Rough figures, taken from calculations and perturbed at random

- monoclinic HfO2 (P21/c), one Sc atom in place of a host Hf atom and La substituting for Hf side by side: approximate HSE06 (remark: the host may rearrange around La_Hf–Sc_Hf(+1); a lower state of La_Hf–Sc_Hf(+1) may be missing; the host may rearrange around La_Hf(+2); the host may rearrange around Sc_Hf(+1)) binding energy for E_F pinned at the host's own trapped hole's level 0.87 eV